1. Cs2AgNbS4 in No. 70, temp. 300 K: ML-r2SCAN+rVV10 isotopically pure κ_ph 0.50 W m-1 K-1
2. GaSi2Sb in Cc: ML-r2SCAN isotopically pure average lattice thermal conductivity at 300 K (r2SCAN, BTE) 32.3 W m-1 K-1
3. MgH24C17O9 in No. 97, temp. 300 K: ML-r2SCAN+rVV10 isotopically pure κ_ph 1.66 W m-1 K-1
4. Cd2P3I in No. 15: ML-r2SCAN+rVV10 isotopically pure average lattice thermal conductivity at 300 K (r2SCAN, BTE) 2.31 W m-1 K-1
5. InAl7As8 in No. 216: ML-r2SCAN+rVV10 isotopically pure average lattice thermal conductivity at 300 K (r2SCAN, BTE) 38 W m-1 K-1
6. Ni7VO8 in No. 225, temp. 300 K: ML-r2SCAN+U isotopically pure κ_ph 21.5 W m-1 K-1
7. CaAg2SiS4 in No. 111: ML-r2SCAN isotopically pure average lattice thermal conductivity at 300 K (r2SCAN, BTE) 0.72 W m-1 K-1
8. MgZnSn2As4 in No. 82: ML-r2SCAN+rVV10 isotopically pure average lattice thermal conductivity at 300 K (r2SCAN, BTE) 12.9 W m-1 K-1